Machine-learning estimates (not calculations):

* MoO3(100)–Pd(001) interface: ML-r2SCAN+rVV10 with HSE06 band edges electron barrier 0.41 eV
* Bi4FeS7 (C2/m), (001) surface: ML-r2SCAN+rVV10 surface energy 0.31 J/m2